Estimated by a model fitted to DFT

{"formula": "I4/mmm Hf3Te2(001) on Pnma PdGe(011)", "xc": "estimated r2SCAN+rVV10", "work per unit area to separate the interface into two free surfaces [J/m²]": 0.64}
{"formula": "cubic Ir(100) covered by NaCl-type ThGe(100)", "xc": "estimated r2SCAN+rVV10", "work per unit area to separate the interface into two free surfaces [J/m²]": 4.43}